Machine-learning estimates, not calculations

P42/mnm MgF2(100) on C2/m BaBiO3(111) was studied in surrogate r2SCAN+rVV10, where its work of separation equals 1.2 J/m².
Within surrogate r2SCAN+rVV10, a hexagonal Ru(0001)/monoclinic ZnSiO3(100) junction (remark: this method failed a lab check: work of separation) is found to have a work of separation of 1.4 J/m².
Within surrogate r2SCAN+rVV10, a rhombohedral IrF3(10-11)/cubic SrSe(100) junction is found to have a work of separation of 1.5 J/m².
a rock-salt NbN(100)/rhombohedral AlF3(01-12) junction was studied in surrogate r2SCAN+rVV10 (remark: this method failed a lab check: work of separation), where its work of separation equals 0.7 J/m².
Within surrogate r2SCAN+rVV10, a tetragonal NbAs(001)/hexagonal close-packed Lu(0001) junction is found to have a work of separation of 4 J/m².
Within surrogate r2SCAN+rVV10, a tetragonal MnAl(001)/tetragonal Co2B(101) junction is found to have a work of separation of 4.4 J/m².
a tetragonal Zr3Si(100)/cubic LuMg(110) junction was studied in surrogate r2SCAN+rVV10, where its work of separation equals 2.7 J/m².
a tetragonal V3B2(110)/hexagonal Tm(0001) junction was studied in surrogate r2SCAN+rVV10, where its work of separation equals 4.1 J/m².